According to ML-r²SCAN+D4, Cs2LiTmCl6 (space group Fm-3m) has a cell volume per atom of 27.6 A^3/atom.
At the ML-r²SCAN shifted to the HSE06 gap level, ordered Hf$_{0.5}$Ti$_{0.5}$O$_{2}$ (space group P2$_{1}$2$_{1}$2) shows an α at 589 nm (direct transitions only) of 0.0 per μm.
At the ML-r²SCAN level, Cr$_{2}$S$_{3}$ (space group P-3) (300 K) shows a lattice thermal conductivity including grain-boundary scattering (100 nm grains) of 6.8 W m⁻¹ K⁻¹.
According to ML-DD-r²SCANH with spin-orbit coupling, K$_{2}$Sb$_{4}$S$_{7}$ (space group Cm) has a smallest vertical gap relative to the band gap E$_{g}$, both from DD-r2SCANH of 0.077 eV.